Machine-learning estimates, not calculations

surrogate r²SCAN+rVV10 run on hexagonal Hf(10-11) on top of orthorhombic ScGe2(021) finished: work of separation per unit area = 3.4 J/m²